Properties predicted by machine learning for materials that may not exist (not first-principles results).

[ML-r2SCAN+rVV10] amorphous germanium-antimony-tellurium (23 at.% Ge, 30 at.% Sb and 47 at.% Te) (remark: a learned potential made the glass): mean coordination = 2.9